Estimates for ideal, clean interfaces

crystal & method & remark & work of separation W$_{sep}$ [J m⁻²] \\
\hline
cubic CoAl (110) deposited on tetragonal Sn (100) & ML-estimated r2SCAN+rVV10 & - & 2.12 \\
tetragonal FeNi (100) deposited on orthorhombic Sr$_2$Sn (100) & ML-estimated r2SCAN+rVV10 & this method failed a lab check: work of separation & 1.91 \\